Estimated by a model fitted to DFT

- ZrMo2(111) [Fd-3m] grown on TlBiTe2(0001) [R-3m]: ML-r2SCAN+rVV10 (remark: this method failed a lab check: work of separation) work of separation 1.7 J/m²